# Approximate values from a learned model for real and hypothetical materials

Sr3CaPm3SmSb4S16 (P1)
functional: ML-HSE06
remark: 4f levels left out
estimated band gap: 2.06 eV